Estimated by a model fitted to DFT

ML-HSE06 gives Te on O's site next to W on Hf's site in monoclinic HfO2 [P21/c] a binding energy (Fermi level at the host's own trapped hole's level) of -2.53 eV.
surrogate HSE06 gives the V_Si-Be_i complex in α-quartz SiO2 an equilibrium binding energy at the conduction band's bottom of 1.92 eV.
ML-estimated HSE06 gives the F_O-Nb_Zn pair in InGaZnO4 [P2/m] (an ordered alloy) an equilibrium binding energy at mid-gap of -1.02 eV.
estimated HSE06 predicts that Mg on Zr's site next to interstitial Fe in HfZrO4 [Pc] (an ordered alloy) has a reaction energy gain for Mg_Zr(-2) + Fe_i(-2) → Mg_Zr–Fe_i(-4) of -0.14 eV.
ML-HSE06 gives a complex of Al substituting for Si and a Na_i interstitial in diamond cubic Si a complex binding energy with E_F at the valence band's top of 0.57 eV.
ML-estimated HSE06 predicts that the Te_Si-N_i complex in 4H-SiC has a binding energy, neutral complex from neutral partners of 1.22 eV.
ML-HSE06 gives the 1NN complex of one F atom in an interstitial position with substitutional Li on the Al site in alpha-Al2O3 a binding energy (positive if they attract) (Li_Al(-2) + F_i(-1) → Li_Al–F_i(-3)) of -0.47 eV.
ML-HSE06 gives Na on Mo's site next to interstitial Mn in molybdenite (MoS2) [P63/mmc] an energy lowering upon pairing, Na_Mo(-2) + Mn_i(+1) → Na_Mo–Mn_i(-1) of 2.69 eV.
ML-predicted HSE06 gives a nearest-neighbor pair of Hf substituting for Zr and a Cu atom occupying a Zr site in monoclinic ZrO2 a binding energy for E_F pinned at the host's own trapped hole's level of 0 eV.
estimated HSE06 gives Zn on Ga's site next to interstitial Cr in zinc-blende GaAs a binding energy (positive if they attract) (between neutral defects) of 1.53 eV.
surrogate HSE06 gives the O_Ge substitutional defect immediately neighbouring a single Na interstitial in zinc-blende SiGe [F-43m] (an ordered alloy) a binding energy for E_F pinned at the valence band's top of 0.07 eV.
ML-predicted HSE06 gives the nearest-neighbour pair of Ca substituting for W and substitutional Fe on the W site in bulk 2H-WSe2 a pair binding energy for a Fermi level at the conduction band's bottom of -0.65 eV.